Machine-learning estimates for materials that may not exist.

According to ML-r2SCAN+rVV10, CsRb2Bi3Br3F9 (space group P21/c) has an isotropic average of the lattice thermal conductivity tensor at 300 K without isotopic disorder (phonon Boltzmann equation, r2SCAN meta-GGA) of 0.53 W/m·K.